The following values are all machine-learning estimates of the named functional's results, rather than calculations or measurements. Some random noise has been added.

The ML-estimated HSE06 data give the complex binding energy (neutral defects, > 0 is attractive) for zirconium at an interstitial site adjacent to oxygen at an interstitial site in diamond-cubic Ge (#227) as about 0.8 eV.
Using ML-estimated HSE06, we find that the total binding energy (energy released on assembling the neutral cluster from isolated neutral defects) for the vacancy-centred B3SbV cluster in diamond-cubic Ge (Fd-3m) is 1.82 eV.
[ML-estimated HSE06] The E_b for neutral pair from neutral constituents (energy released on pairing) for a nearest-neighbor V_Al–Sc_Al pair in rhombohedral perovskite LaAlO3 is 0.0 eV.
Property: energy of segregation (dopant at the optimal interface site minus dopant in the semiconductor); system: interstitial Ta at the buried interface of ZrGe-covered Ge (110) (remark: an idealized interface); ML-estimated r²SCAN value: -3.6 eV.
The ML-estimated HSE06 total association energy (energy released when the vacancy and all dopants come together, all species neutral) for the vacancy-dopant cluster BiB3V in diamond cubic elemental silicon is about 4.1 eV.
Using ML-estimated r²SCAN, we find that the segregation energy (best interface site versus semiconductor bulk, negative values favour pile-up) for the TiAl/Si (001) heterointerface hosting the Na_i defect (remark: an idealized interface) is about -1.01 eV.
What does ML-estimated HSE06 give for the binding energy E_b for neutral defects (isolated defects minus complex) of a substitutional Cr dopant next to the vanadium interstitial in diamond-cubic Ge (Fd-3m)? 2.7 eV.
In the case of a N-site vacancy next to N-site Na (V_N–Na_N) in sinoite (disilicon dinitride oxide), the association energy (neutral pair from neutral constituents, > 0 is attractive) from ML-estimated HSE06 is 1.0 eV.
For the Fe–O complex (Fe_Ge–O_i) in zinc-blende Si0.5Ge0.5 (ordered arrangement of the alloy atoms), ML-estimated HSE06 gives the pairing energy for neutral defects (positive means attraction) as 0.8 eV.
With the ML-estimated r²SCAN functional, the relaxed work of separation (cost per unit area of detaching the film, with the impurity on the more favourable face) for Pd (111) on VB (111) with Si at 6.7 atoms per nm² trapped beneath the film (remark: not checked against measurements) works out to about 2.4 J/m2.
The predicted relaxed separation work for the Pd (111)/MgAl2O4 (001) interface after the addition of F at a dose of 5.4e14 cm^-2 (remark: not checked against measurements), using ML-estimated r²SCAN, is 1.0 J/m2.
The predicted E_bind (neutral pair from neutral constituents, energy released on pairing) for the complex formed by a vacancy on the O sublattice and an interstitial W atom in cubic Y₂O₃ (Ia3̄), using ML-estimated HSE06, is about 1.32 eV.
Q: What is the ML-estimated r²SCAN segregation energy (dopant energy at the best interface site minus that inside the semiconductor) for Zn at an interstitial site at the interface between Cr and Ge (001) (remark: an idealized interface)? A: about -2.8 eV.
Going by ML-estimated r²SCAN, the work of separation (relaxed, with the impurity staying on whichever surface gives the lower energy) for the Sn (100)/HfSi2 (111) boundary decorated with a sheet density of 5.3e14 B atoms per cm² (remark: not checked against measurements) should be about 0.8 J/m2.
The table lists the ML-estimated HSE06 binding energy (drop in energy from two distant neutral defects to one neutral pair) for the first-neighbour pair formed by the Ru adatom and P at a site normally held by Se in ML WSe2 as about 2.36 eV.
